# Predictions of a model fitted to DFT (not calculations)

When a GaAs0.1875P0.3125Sb0.5/In0.125Al0.625Ga0.25As0.125P0.875 heterostructure, coherently strained to (110)-oriented GaAs is calculated with ML-HSE06+SOC (remark: this method failed a lab check), the valence-band offset (GaAs0.1875P0.3125Sb0.5 minus In0.125Al0.625Ga0.25As0.125P0.875) is 1.2 eV.

When an In0.4375Al0.5625As0.6875Sb0.3125/In0.625Al0.375As0.875Sb0.125 heterostructure, coherently strained to (001)-oriented InAs is calculated with ML-HSE06+SOC (remark: this method failed a lab check), the valence-band offset (In0.4375Al0.5625As0.6875Sb0.3125 minus In0.625Al0.375As0.875Sb0.125) is 0.1 eV.

We ran ML-HSE06+SOC on a Mg0.125Cd0.875S/magnesium sulfide heterostructure, coherently strained to (001)-oriented GaAs (remark: this method failed a lab check) and found that its valence-band offset (Cd0.875Mg0.125S minus MgS) is 0.9 eV.

When an indium arsenide/Hg0.0625Mg0.9375S0.625Se0.375 heterostructure, coherently strained to (001)-oriented InP is calculated with ML-HSE06+SOC (remark: this method failed a lab check), the valence-band offset (InAs minus Hg0.0625Mg0.9375S0.625Se0.375) is 1.9 eV.

We ran ML-HSE06+SOC on AlAs0.0625P0.9375/In0.125Al0.875As on InP(001) (remark: this method failed a lab check) and found that its valence-band offset (AlAs0.0625P0.9375 minus In0.125Al0.875As) is -0.2 eV.

We ran ML-HSE06+SOC on Si0.5Ge0.5/Si0.9375Sn0.0625 on Si0.75Ge0.25(001) (remark: this method failed a lab check) and found that its valence-band offset (Si0.5Ge0.5 minus Si0.9375Sn0.0625) is 0.3 eV.

We ran ML-HSE06+SOC on a gallium arsenide/In0.0625Al0.875Ga0.0625As heterostructure, coherently strained to (001)-oriented GaAs (remark: this method failed a lab check) and found that its valence-band offset (GaAs minus In0.0625Al0.875Ga0.0625As) is 0.5 eV.

When a Ga0.5In0.5As/In0.5625Ga0.4375As0.0625P0.9375 heterostructure, coherently strained to (001)-oriented GaSb is calculated with ML-HSE06+SOC (remark: this method failed a lab check), the valence-band offset (In0.5Ga0.5As minus In0.5625Ga0.4375As0.0625P0.9375) is 0.2 eV.

When an indium arsenide/Ga0.375In0.625Sb heterostructure, coherently strained to (001)-oriented InAs is calculated with ML-HSE06+SOC (remark: this method failed a lab check), the valence-band offset (InAs minus In0.625Ga0.375Sb) is -0.8 eV.

When an AlSb0.0625As0.9375/Al0.25Ga0.75As0.5625Sb0.4375 heterostructure, coherently strained to (110)-oriented InP is calculated with ML-HSE06+SOC (remark: this method failed a lab check), the valence-band offset (AlAs0.9375Sb0.0625 minus Al0.25Ga0.75As0.5625Sb0.4375) is -0.6 eV.

We ran ML-HSE06+SOC on a ZnTe0.8125S0.1875/Al0.8125In0.1875As heterostructure, coherently strained to (001)-oriented GaSb (remark: this method failed a lab check) and found that its valence-band offset (ZnS0.1875Te0.8125 minus In0.1875Al0.8125As) is 0.0 eV.

When an In0.5Al0.1875Ga0.3125As/Ga0.5625In0.4375P heterostructure, coherently strained to (110)-oriented GaP is calculated with ML-HSE06+SOC (remark: this method failed a lab check), the valence-band offset (In0.5Al0.1875Ga0.3125As minus In0.4375Ga0.5625P) is 0.6 eV.

When an InP0.5625As0.4375/In0.3125Al0.5Ga0.1875P heterostructure, coherently strained to (001)-oriented GaAs is calculated with ML-HSE06+SOC (remark: this method failed a lab check), the valence-band offset (InAs0.4375P0.5625 minus In0.3125Al0.5Ga0.1875P) is 0.7 eV.

When a Sn0.03125Ge0.96875/Sn0.0625Ge0.9375 heterostructure, coherently strained to (001)-oriented GaAs0.875Sb0.125 is calculated with ML-HSE06+SOC (remark: this method failed a lab check), the valence-band offset (Ge0.96875Sn0.03125 minus Ge0.9375Sn0.0625) is 0.0 eV.

When a MgTe0.25Se0.75/Ga0.125Al0.875Sb heterostructure, coherently strained to (001)-oriented InAs is calculated with ML-HSE06+SOC (remark: this method failed a lab check), the valence-band offset (MgSe0.75Te0.25 minus Al0.875Ga0.125Sb) is -1.7 eV.

When In0.0625Ga0.9375As0.75P0.25/AlAs on GaAs0.25P0.75(001) is calculated with ML-HSE06+SOC (remark: this method failed a lab check), the valence-band offset (In0.0625Ga0.9375As0.75P0.25 minus AlAs) is 0.5 eV.

We ran ML-HSE06+SOC on a Cd0.9375Zn0.0625Te/Cd0.75Hg0.25Te heterostructure, coherently strained to (001)-oriented Zn0.375Cd0.625Te (remark: this method failed a lab check) and found that its valence-band offset (Zn0.0625Cd0.9375Te minus Hg0.25Cd0.75Te) is -0.2 eV.

We ran ML-HSE06+SOC on a Ge0.15625Si0.84375/Ge0.84375Si0.15625 heterostructure, coherently strained to (001)-oriented Si0.25Ge0.75 (remark: this method failed a lab check) and found that its valence-band offset (Si0.84375Ge0.15625 minus Si0.15625Ge0.84375) is -0.4 eV.

When an InP0.25As0.75/Al0.1875In0.8125As heterostructure, coherently strained to (110)-oriented InAs is calculated with ML-HSE06+SOC (remark: this method failed a lab check), the valence-band offset (InAs0.75P0.25 minus In0.8125Al0.1875As) is 0.0 eV.

We ran ML-HSE06+SOC on a Zn0.8125Mg0.1875O/Mg0.0625Cd0.125Zn0.8125O heterostructure, coherently strained to (10−10)-oriented Cd0.0625Zn0.9375O (remark: this method failed a lab check) and found that its valence-band offset (Mg0.1875Zn0.8125O minus Mg0.0625Cd0.125Zn0.8125O) is -0.1 eV.

We ran ML-HSE06+SOC on an Al0.25Ga0.75As0.5625Sb0.4375/gallium arsenide heterostructure, coherently strained to (110)-oriented GaAs (remark: this method failed a lab check) and found that its valence-band offset (Al0.25Ga0.75As0.5625Sb0.4375 minus GaAs) is 0.5 eV.

When an In0.5Al0.3125Ga0.1875As/In0.25Al0.75As0.875P0.125 heterostructure, coherently strained to (001)-oriented InP is calculated with ML-HSE06+SOC (remark: this method failed a lab check), the valence-band offset (In0.5Al0.3125Ga0.1875As minus In0.25Al0.75As0.875P0.125) is 0.2 eV.

When an Al0.75In0.25As/In0.125Al0.6875Ga0.1875As heterostructure, coherently strained to (001)-oriented GaAs is calculated with ML-HSE06+SOC (remark: this method failed a lab check), the valence-band offset (In0.25Al0.75As minus In0.125Al0.6875Ga0.1875As) is 0.0 eV.

When a gallium antimonide/MgTe0.125Se0.875 heterostructure, coherently strained to (001)-oriented MgTe is calculated with ML-HSE06+SOC (remark: this method failed a lab check), the valence-band offset (GaSb minus MgSe0.875Te0.125) is 1.9 eV.